Properties predicted by machine learning for possibly hypothetical materials (not calculations):

We ran ML-r²SCAN on Ga2Pd3Sr (P6mm, #183) and found that its cohesive energy is 4.08 eV/atom.
We ran ML-r²SCAN on Cu2LaBaGe2 (P-3m1, #164) (remark: probably metallic, and in good metals electrons carry most of the heat) and found that its minimum lattice thermal conductivity is 0.595 W/(m K).
We ran ML-r²SCAN on RhScZr8Hf3 (P-1, #2) and found that its transverse sound speed is 2.27 km/s.
When Cu3Li4O6 (Cm, #8) is calculated with ML-r²SCAN, the daylight through a 10 nm film is 72.2 %.
When Ag2MgSiSe4 (I-42m) is calculated with ML-HSE06, the net magnetic moment is 0.000 μB/atom.
When Tl2ZnGeTe4 (I-42m) (at 300 K) is calculated with ML-r2SCAN+rVV10, the median free path (heat carriers) is 3.60 nm.
We ran ML-r²SCAN on IrGeSi (P4/nmm) and found that its least unscreened plasma energy over polarisations is 5.37 eV.
We ran ML-r2SCAN shifted to the HSE06 gap on CaMoO6S (P-1, #2) and found that its efficiency of an ideal solar cell 0.5 μm thick by direct absorption is 14.3 %.
When PbCdBr4 (C2/m, #12) is calculated with ML-r2SCAN shifted to the HSE06 gap with spin–orbit coupling, the onset of direct absorption at 10 per μm is 3.84 eV.
When Pt3Sn8Ni2In6MgLa8 (P-62m, #189) is calculated with ML-r²SCAN, the reflectance (633 nm) is 55.5 %.
We ran ML-r²SCAN on BiRh3Mg2 (P-3m1, #164) and found that its reflectance (633 nm) is 54.2 %.
When PdSe6Br2 (P-1, #2) is calculated with ML-r2SCAN+rVV10, the volume is 27.1 Å³/atom.